Estimated by a model fitted to DFT

crystal, space group, system, functional, remark, result
rutile SnO2, -, phosphorus atom occupying a tin site paired with a manganese atom at an interstitial site, estimated HSE06, -, binding energy associated with P_Sn(+1) + Mn_i(+1) → P_Sn–Mn_i(+2) 0.61 eV
β-Ga2O3, C2/m, nearest-neighbor pair of Y in place of one Ga atom and substitutional Hf on the Ga sublattice, ML-HSE06, -, binding energy of the pair in charge state +1 0.07 eV
"crystalline InGaZnO4, with Ga and Zn ordered in rows", -, Al_Ga-Na_In complex, ML-predicted HSE06, shallow levels aren't counted, charge transition level (-1/-2) below the conduction band minimum 2.05 eV
AlAs, F-43m, "Ta_i [+1], zinc-blende", surrogate r2SCAN, -, migration barrier 1.72 eV